A fitted model's guesses for known or invented materials (not first-principles results).

crystal  space group  theory  result
K8OBr3I3  R-3m  ML-r²SCAN+rVV10  predicted direct gap Eg^dir 2.36 eV
tetragonal Au3MoHf4  P4/mmm  ML-r2SCAN  optical dielectric constant (imaginary part, 633 nm) 13.8
monoclinic Bi4Sr2Eu3  C2/m  ML-r²SCAN+rVV10  V/N 37.1 A^3/atom
monoclinic Sn4TlS8  C2/m  ML-r²SCAN+rVV10  cohesion energy 3.60 eV per atom